Surrogate-model predictions

| Crystal | Theory | Work of separation [J/m²] |
|---|---|---|
| P6/mmm SrPd5(10-10) on Fm-3m Pt(100) | ML-predicted r²SCAN+rVV10 | 3.4 |